Surrogate-model predictions (not first-principles results)

In0.1875Ga0.8125As0.6875Sb0.3125/GaAs0.0625Sb0.9375 on AlSb(001) / ML-HSE06 with spin–orbit coupling (remark: this method failed a lab check) / electron barrier from the first layer into the second 0.52 eV
Hg0.25Mg0.75S0.75Te0.25/Zn0.0625Cd0.5Mg0.4375S0.625Se0.375 on Zn0.0625Cd0.9375S(001) / ML-HSE06 with spin–orbit coupling (remark: this method failed a lab check) / electron barrier from the first layer into the second 0.11 eV
ZnS0.4375Se0.5625/Si0.84375Ge0.15625 on Ge(110) / ML-HSE06 with spin–orbit coupling (remark: this method failed a lab check) / electron barrier from the first layer into the second -0.22 eV
In0.375Ga0.625As0.8125Sb0.1875/InAs0.4375P0.5625 on InP(001) / ML-HSE06 with spin–orbit coupling (remark: this method failed a lab check) / electron barrier from the first layer into the second 0.03 eV
In0.625Ga0.375As0.9375Sb0.0625/In0.8125Al0.1875P on InP(001) / ML-HSE06 with spin–orbit coupling (remark: this method failed a lab check) / electron barrier from the first layer into the second 0.64 eV
Al0.625Ga0.375As0.8125Sb0.1875/Si0.25Ge0.75 on InP(001) / ML-HSE06 with spin–orbit coupling (remark: this method failed a lab check) / electron barrier from the first layer into the second -0.52 eV
In0.875Ga0.125As0.125P0.875/Cd0.6875Mg0.3125S on InP(110) / ML-HSE06 with spin–orbit coupling (remark: this method failed a lab check) / electron barrier from the first layer into the second 0.12 eV
In0.125Ga0.875As/In0.9375Al0.0625P on GaAs(001) / ML-HSE06 with spin–orbit coupling (remark: this method failed a lab check) / electron barrier from the first layer into the second 0.09 eV